Surrogate-model predictions

* P4/mmm NbRu(101) on P42/mnm ZnF2(110): ML-estimated r2SCAN+rVV10 (remark: this method failed a lab check: work of separation) work of separation 1.49 J/m2
* FeB(110)/V₃B₂(110) interface: ML-estimated r2SCAN+rVV10 work of separation 5.16 J/m2
* ZnSe(110)/RuAl₂(001) interface: ML-estimated r2SCAN+rVV10 work of separation 1.13 J/m2
* Pm-3m LaCd(110) on P63/mmc Ti3Al(0001): ML-estimated r2SCAN+rVV10 work of separation 2.52 J/m2
* Hf₃AlN(001)/LaRhO₃(001) interface: ML-estimated r2SCAN+rVV10 (remark: this method failed a lab check: work of separation) work of separation 4.53 J/m2
* ZrIr₃(111)/In₂Ge₂O₇(110) interface: ML-estimated r2SCAN+rVV10 (remark: this method failed a lab check: work of separation) work of separation 2.09 J/m2
* Fm-3m Ag(110) on P-421c Pd4S(001): ML-estimated r2SCAN+rVV10 work of separation 2.63 J/m2
* VNi₃(112)/MnTe(101̄2) interface: ML-estimated r2SCAN+rVV10 (remark: this method failed a lab check: work of separation) work of separation 2.22 J/m2
* AlTi₄N₃(0001)/PtCoO₂(0001) interface: ML-estimated r2SCAN+rVV10 work of separation 7.89 J/m2
* CuBSe₂(101)/InGaP₂(112) [zincblende (110)] interface: ML-estimated r2SCAN+rVV10 work of separation 1.04 J/m2
* OsSb₂(010)/BiNbO₄(010) interface: ML-estimated r2SCAN+rVV10 work of separation 0.71 J/m2
* CoSn₂(100)/ilmenite-type CaSnO₃(011̄2) interface: ML-estimated r2SCAN+rVV10 (remark: this method failed a lab check: work of separation) work of separation 1.08 J/m2